# Approximate values from a learned model for real and hypothetical materials

| compound | symmetry | theory | direct-transition absorption onset at α = 1 × 10⁴ cm⁻¹ [eV] |
|---|---|---|---|
| Cs$_3$Mo$_4$O$_4$(GeO$_4$)$_3$ | #1 | ML-r²SCAN+U shifted to the HSE06 gap | 1.62 |
| Cu$_2$YCrO$_4$ | #129 | ML-r²SCAN+U shifted to the HSE06 gap | 2.87 |
| CsAgThTe$_3$ | #6 | ML-r²SCAN+rVV10 shifted to the HSE06 gap | 2.12 |
| C$_6$H$_{18}$SSi$_2$ | #15 | ML-r²SCAN+rVV10 shifted to the HSE06 gap | 6.08 |